## SrCa₂N₂ (Pbcn)
ML-r2SCAN+U+rVV10 results
mean electron effective mass: 0.31 electron masses

## Bi₁₅SmO₂₄ (Pm)
ML-r2SCAN, without spin-orbit coupling, over all directions results
mean electron effective mass: 0.45 electron masses

## BaSbSe₂F (P4/nmm)
ML-r2SCAN+rVV10 results
mean electron effective mass: 0.139 electron masses

## C₆H₂₂F₂O₆P₂ (P2₁/c)
ML-r2SCAN+rVV10 results
mean electron effective mass: 1.02 electron masses

## RaSrTi₂N₄ (P2₁)
ML-r2SCAN+rVV10 results
mean electron effective mass: 0.85 electron masses

## K4Zn2SnSi (Amm2)
ML-r2SCAN meta-GGA results
mean electron effective mass: 0.67 electron masses

## PbCRhH₆Cl₃ (Pm)
ML-r2SCAN+rVV10 results
mean electron effective mass: 0.69 electron masses

## Y12Be3ZnC4S28 (C2/m)
ML-r2SCAN meta-GGA results
mean electron effective mass: 1.23 electron masses

## Ca5IBr4F5 (P4/n)
ML-r2SCAN+rVV10 results
mean electron effective mass: 0.83 electron masses

## Zr₃TiO₈ (P2₁)
ML-r2SCAN meta-GGA results
mean electron effective mass: 7.4 electron masses

## C₂₂H₄₂Si₂ (P1̄)
ML-r2SCAN meta-GGA results
mean electron effective mass: 4.4 electron masses

## Zr2O(PO4)2 (C2/m)
ML-r2SCAN meta-GGA results
mean electron effective mass: 2.63 electron masses

## Nb2Ge2Mo2S2O21 (P213)
ML-r2SCAN meta-GGA results
mean electron effective mass: 12.4 electron masses

## Sc₂GeS₅ (P6₃/mmc)
ML-r2SCAN meta-GGA results
mean electron effective mass: 0.50 electron masses

## Np₂Ag₄Ge₄Se₃S₉ (I4₁/amd)
ML-r2SCAN+rVV10 results
mean electron effective mass: 2.64 electron masses

## P₂Te₃ (R3̄m)
ML-HSE06 with spin-orbit coupling where it matters, over all directions results
mean electron effective mass: 0.124 electron masses

## Ga₃AlTe₄ (P3m1)
ML-r2SCAN+rVV10 results
mean electron effective mass: 0.38 electron masses

## Mg8Cd7HgTe16 (P-1)
ML-r2SCAN+rVV10 results
mean electron effective mass: 0.181 electron masses

## Cs₂Mo₂O₇ (Pnnm)
ML-r2SCAN+rVV10, without spin-orbit coupling, over all directions results
mean electron effective mass: 6.0 electron masses

## Rb₂Fe₃CuBr₄Cl₆ (P1̄)
ML-r2SCAN+rVV10 results
mean electron effective mass: 17.6 electron masses

## Cs₆OF₄ (Cc)
ML-r2SCAN meta-GGA results
mean electron effective mass: 0.50 electron masses

## Na2Mg3Te4 (Pm)
ML-r2SCAN meta-GGA results
mean electron effective mass: 0.238 electron masses

## CrSi₂SbMoO₁₀ (C2/c)
ML-r2SCAN+U results
mean electron effective mass: 4.8 electron masses

## Tl2Zn2In2SiSnP8 (P-1)
ML-r2SCAN meta-GGA results
mean electron effective mass: 0.134 electron masses

## Na₃PaCl₆ (P3̄1c)
ML-r2SCAN+U+rVV10 results
mean electron effective mass: 12.4 electron masses

## Li₄AlOsO₆ (C2)
ML-r2SCAN meta-GGA results
mean electron effective mass: 7.0 electron masses

## Zn₂In₄I₄BrCl₃ (I4̄)
ML-r2SCAN+rVV10 results
mean electron effective mass: 0.74 electron masses

## Se2Br (Pnma)
ML-r2SCAN+rVV10 results
mean electron effective mass: 0.71 electron masses

## Li₃NbTe₄ (P4̄3m)
ML-r2SCAN+rVV10 results
mean electron effective mass: 1.68 electron masses

## CaMn₂F₆ (P4₂/mnm)
ML-r2SCAN meta-GGA results
mean electron effective mass: 0.57 electron masses

## K7Rb5Be6In2As10 (C2)
ML-r2SCAN+rVV10 results
mean electron effective mass: 0.44 electron masses

## SnRuBr₆ (C2/c)
ML-r2SCAN+rVV10 results
mean electron effective mass: 3.3 electron masses